Machine-learning estimates for materials that may not exist.

formula & functional & remark & Schottky barrier Φ$_{p}$ [eV] \\
\hline
SnTe(111) [Fm$\bar{3}$m] contacted by NiSi$_{2}$(111) [Fm$\bar{3}$m] & ML-r2SCAN+rVV10 with HSE06 band edges & this method failed a lab check & -0.1 \\
CuGaO$_{2}$(11$\bar{2}$0) [R$\bar{3}$m] contacted by ScSi(010) [Cmcm] & ML-r2SCAN+rVV10 with HSE06 band edges & this method failed a lab check & 1.9 \\
TlBr(110) [Pm$\bar{3}$m] contacted by PdSi(011) [Pnma] & ML-r2SCAN+rVV10 with HSE06 band edges & this method failed a lab check & 1.7 \\
Fm-3m NbN(100) on F-43m ZnTe(110) & ML-r2SCAN+rVV10 with HSE06 band edges & this method failed a lab check & 1.0 \\
Fm-3m Ag(100) on R-3m Sb2Te3(0001) & ML-r2SCAN+rVV10 with HSE06 band edges & this method failed a lab check & 0.5 \\
LuNiSb(110) [F$\bar{4}$3m] contacted by NbSb$_{2}$(20$\bar{1}$) [C2/m] & ML-r2SCAN+rVV10 with HSE06 band edges & this method failed a lab check & 0.1 \\
Fm-3m ZrN(100) on I-42d ZnGeP2(110) & ML-r2SCAN+rVV10 with HSE06 band edges & this method failed a lab check & 0.5 \\
Fddd TiSi2(111) on I41/a ZrGeO4(112) & ML-r2SCAN+rVV10 with HSE06 band edges & this method failed a lab check & 4.2 \\
BaZrN$_{2}$(001) [P4/nmm] contacted by TaB$_{2}$(10$\bar{1}$2) [P6/mmm] & ML-r2SCAN+rVV10 with HSE06 band edges & this method failed a lab check & 1.9 \\
InSb(110) [F$\bar{4}$3m] contacted by Ag(110) [Fm$\bar{3}$m], fit 2 & ML-r2SCAN+rVV10 with HSE06 band edges & this method failed a lab check & 0.2 \\
FeSi(100) [P2$_{1}$3] contacted by TiGe$_{2}$(010) [Fddd] & ML-r2SCAN+rVV10 with HSE06 band edges & this method failed a lab check & 0.7 \\
MgSe(100) [Fm$\bar{3}$m] contacted by HfIr$_{3}$(100) [Pm$\bar{3}$m] & ML-r2SCAN+rVV10 with HSE06 band edges & this method failed a lab check & 2.2 \\
Pnma TiSi(001) on R-3m YOF(0001) & ML-r2SCAN+rVV10 with HSE06 band edges & this method failed a lab check & 4.5 \\
Fm-3m Pt(111) on P63/mmc LiO(0001) & ML-r2SCAN+rVV10 with HSE06 band edges & this method failed a lab check & 0.9 \\
P63/mmc Zr2InN(0001) on P63mc AlN(11-20) & ML-r2SCAN+rVV10 with HSE06 band edges & this method failed a lab check & 3.5 \\
BN(0001) [P6$_{3}$/mmc] contacted by MoO$_{2}$(100) [P4$_{2}$/mnm] & ML-r2SCAN+rVV10 with HSE06 band edges & this method failed a lab check & 1.0 \\
HfO$_{2}$(100) [P4$_{2}$/nmc] contacted by TiAl(110) [P4/mmm] & ML-r2SCAN+rVV10 with HSE06 band edges & this method failed a lab check & 4.6 \\
RbI(100) [Fm$\bar{3}$m] contacted by YB$_{4}$(001) [P4/mbm] & ML-r2SCAN+rVV10 with HSE06 band edges & this method failed a lab check & 3.3 \\
BaMgF$_{4}$(010) [Cmc2$_{1}$] contacted by Hf$_{2}$S(10$\bar{1}$0) [P6$_{3}$/mmc] & ML-r2SCAN+rVV10 with HSE06 band edges & this method failed a lab check & 7.4 \\
CdP$_{2}$(100) [Pna2$_{1}$] contacted by HfN(100) [Fm$\bar{3}$m] & ML-r2SCAN+rVV10 with HSE06 band edges & this method failed a lab check & 1.4 \\
LiRhO$_{2}$(0001) [R$\bar{3}$m] contacted by PdCoO$_{2}$(01$\bar{1}$2) [R$\bar{3}$m] & ML-r2SCAN+rVV10 with HSE06 band edges & this method failed a lab check & 1.1 \\
FeAs$_{2}$(010) [Pnnm] contacted by MoSi$_{2}$(110) [I4/mmm] & ML-r2SCAN+rVV10 with HSE06 band edges & this method failed a lab check & 1.0 \\
BAs(110) [F$\bar{4}$3m] contacted by Ni(110) [Fm$\bar{3}$m] & ML-r2SCAN+rVV10 with HSE06 band edges & this method failed a lab check & 0.4 \\
ZnS(111)A [F$\bar{4}$3m] contacted by Nb$_{5}$Si$_{3}$(110) [I4/mcm] & ML-r2SCAN+rVV10 with HSE06 band edges & this method failed a lab check & 2.2 \\
YCuS$_{2}$(101) [Pnma] contacted by Y$_{2}$BiO$_{2}$(001) [I4/mmm] & ML-r2SCAN+rVV10 with HSE06 band edges & this method failed a lab check & 2.1 \\
Fm-3m Pd(100) on Pm-3m SrMnO3(110) & ML-r2SCAN+rVV10 with HSE06 band edges & this method failed a lab check & 1.7 \\
Ge(111) [Fd$\bar{3}$m] contacted by PdCu$_{3}$(110) [Pm$\bar{3}$m] & ML-r2SCAN+rVV10 with HSE06 band edges & this method failed a lab check & 0.0 \\
BaWO$_{4}$(001) [I4$_{1}$/a] contacted by V$_{2}$AlC(10$\bar{1}$0) [P6$_{3}$/mmc] & ML-r2SCAN+rVV10 with HSE06 band edges & this method failed a lab check & 4.9 \\
Ga$_{4}$GeO$_{8}$(001) [C2/m] contacted by FeCo(110) [Pm$\bar{3}$m] & ML-r2SCAN+rVV10 with HSE06 band edges & this method failed a lab check & 3.3 \\
PdF$_{4}$(100) [Fdd2] contacted by MoP(10$\bar{1}$0) [P$\bar{6}$m2] & ML-r2SCAN+rVV10 with HSE06 band edges & this method failed a lab check & 2.0 \\
Sc$_{4}$C$_{3}$(100) [I$\bar{4}$3d] contacted by IrO$_{2}$(100) [P4$_{2}$/mnm] & ML-r2SCAN+rVV10 with HSE06 band edges & this method failed a lab check & -0.1 \\
AlSb(110) [F$\bar{4}$3m] contacted by Pt(100) [Fm$\bar{3}$m] & ML-r2SCAN+rVV10 with HSE06 band edges & this method failed a lab check & 0.6 \\